ML-r2SCAN+rVV10 with HSE06 band edges predicts that Gd2O3(110) (Ia-3) with a HfO2(11-1) (P21/c) overlayer (remark: 4f levels left out) has a conduction band step from Gd2O3 to HfO2 of 0.31 eV.
ML-r2SCAN+rVV10 with HSE06 band edges predicts that Fm-3m NaBr(110) on P21/c Ca3WO6(001) has a conduction band step from Ca3WO6 to NaBr of 0.76 eV.
ML-r2SCAN+rVV10 with HSE06 band edges gives Cmcm Gd3NbO7(010) on Fd-3m MgSc2S4(100) (remark: 4f levels left out) a conduction band step from MgSc2S4 to Gd3NbO7 of 0.87 eV.
ML-r2SCAN+rVV10 with HSE06 band edges predicts that SiS2(010) (Ibam) with an AlP(110) (F-43m) overlayer has a conduction band step from SiS2 to AlP of -0.82 eV.
ML-r2SCAN+rVV10 with HSE06 band edges gives MoSe2(0001) (P63/mmc) with a PbF2(110) (Fm-3m) overlayer a conduction band step from MoSe2 to PbF2 of 2.29 eV.
ML-r2SCAN+rVV10 with HSE06 band edges gives Cu2GeS3(010) (Cc) with a RuP2(101) (Pnnm) overlayer, fit 2 a conduction band step from Cu2GeS3 to RuP2 of -0.15 eV.
ML-r2SCAN+rVV10 with HSE06 band edges predicts that K2SO4(001) (Pnma) with an As2Se3(010) (P21/c) overlayer, fit 2 has a conduction band step from K2SO4 to As2Se3 of -4.35 eV.
ML-r2SCAN+rVV10 with HSE06 band edges gives GaN(100) (F-43m) with a ZnS(100) (F-43m) overlayer, fit 2 a conduction band step from GaN to ZnS of 0.50 eV.
ML-r2SCAN+rVV10 with HSE06 band edges gives F-43m CuBr(110) on F-43m AlP(110) a conduction band step from AlP to CuBr of 0.17 eV.
ML-r2SCAN+rVV10 with HSE06 band edges predicts that BaSnO3(100) (Pm-3m) with a MgTe2O5(010) (Pbcn) overlayer has a conduction band step from BaSnO3 to MgTe2O5 of 2.02 eV.
ML-r2SCAN+rVV10 with HSE06 band edges gives GaSe(0001) (P63/mmc) with a CaSO4(100) (Cmcm) overlayer a conduction band step from GaSe to CaSO4 of 3.17 eV.
ML-r2SCAN+rVV10 with HSE06 band edges predicts that BP(110) (F-43m) with a SrCaGe(001) (Pnma) overlayer has a conduction band step from BP to SrCaGe of -0.41 eV.
ML-r2SCAN+rVV10 with HSE06 band edges gives Li2AgSb(100) (F-43m) with a SiC2N4(100) (Pn-3m) overlayer a conduction band step from Li2AgSb to SiC2N4 of 1.10 eV.
ML-r2SCAN+rVV10 with HSE06 band edges predicts that Nd2O3(0001) (P-3m1) with an AgScSe2(10-10) (P-3m1) overlayer (remark: 4f levels left out) has a conduction band step from Nd2O3 to AgScSe2 of -1.65 eV.
ML-r2SCAN+rVV10 with HSE06 band edges predicts that I-4 Hg2GeSe4(001) on Fm-3m Mg2Sn(110) has a conduction band step from Mg2Sn to Hg2GeSe4 of -0.34 eV.
ML-r2SCAN+rVV10 with HSE06 band edges predicts that Ge(110) (Fd-3m) with a KMgF3(100) (Pm-3m) overlayer, fit 2 has a conduction band step from Ge to KMgF3 of 4.42 eV.
ML-r2SCAN+rVV10 with HSE06 band edges predicts that Amm2 BaTiO3(010) on P63mc GaN(11-20) has a conduction band step from GaN to BaTiO3 of -1.55 eV.
ML-r2SCAN+rVV10 with HSE06 band edges predicts that SnO2(101) (P42/mnm) with a SrF2(110) (Fm-3m) overlayer has a conduction band step from SnO2 to SrF2 of 3.96 eV.
ML-r2SCAN+rVV10 with HSE06 band edges gives Fm-3m BaF2(111) on P63mc ZnO(0001)A a conduction band step from ZnO to BaF2 of 3.50 eV.
ML-r2SCAN+rVV10 with HSE06 band edges predicts that CuInO2(01-12) (R-3m) with a GaSe(0001) (P-6m2) overlayer has a conduction band step from CuInO2 to GaSe of 0.02 eV.
ML-r2SCAN+rVV10 with HSE06 band edges predicts that Pm-3m BaZrO3(100) on Cc Cu2SiSe3(010) has a conduction band step from Cu2SiSe3 to BaZrO3 of 0.94 eV.
ML-r2SCAN+rVV10 with HSE06 band edges gives I-42d AgGaTe2(101) on P63/mmc MoTe2(0001), fit 2 a conduction band step from MoTe2 to AgGaTe2 of 0.01 eV.
ML-r2SCAN+rVV10 with HSE06 band edges gives Pnma SrHfO3(010) on F-43m TiCoSb(100) a conduction band step from TiCoSb to SrHfO3 of 1.58 eV.
ML-r2SCAN+rVV10 with HSE06 band edges predicts that MgCl2(0001) (P-3m1) with an Ag2SeO4(001) (Fddd) overlayer has a conduction band step from MgCl2 to Ag2SeO4 of -2.78 eV.
ML-r2SCAN+rVV10 with HSE06 band edges gives CuGaSe2(110) (I-42d) with a CaH2(011) (Pnma) overlayer a conduction band step from CuGaSe2 to CaH2 of 1.10 eV.
ML-r2SCAN+rVV10 with HSE06 band edges gives BaTiO3(110) (P4mm) with a Bi2TeO5(100) (Aem2) overlayer a conduction band step from BaTiO3 to Bi2TeO5 of 0.27 eV.
ML-r2SCAN+rVV10 with HSE06 band edges gives SnO2(110) (P42/mnm) with a MgGeAs2(001) (I-42d) overlayer, fit 2 a conduction band step from SnO2 to MgGeAs2 of 1.47 eV.
ML-r2SCAN+rVV10 with HSE06 band edges predicts that R-3m RbTbS2(10-14) on R-3m GeSb2Te4(0001), fit 2 (remark: 4f levels left out) has a conduction band step from GeSb2Te4 to RbTbS2 of 2.14 eV.
ML-r2SCAN+rVV10 with HSE06 band edges gives Fm-3m KI(100) on I4/mmm Ca4P2O(001) a conduction band step from Ca4P2O to KI of 0.45 eV.
ML-r2SCAN+rVV10 with HSE06 band edges predicts that Ag2GeS3(010) (Cmc21) with a SrCl2(111) (Fm-3m) overlayer has a conduction band step from Ag2GeS3 to SrCl2 of 2.76 eV.
ML-r2SCAN+rVV10 with HSE06 band edges gives Sr3GaN3(0001) (P63/m) with a LiCl(100) (Fm-3m) overlayer a conduction band step from Sr3GaN3 to LiCl of 3.60 eV.
ML-r2SCAN+rVV10 with HSE06 band edges predicts that Si(111) (Fd-3m) with an AlPO4(10-10) (P3121) overlayer has a conduction band step from Si to AlPO4 of 1.44 eV.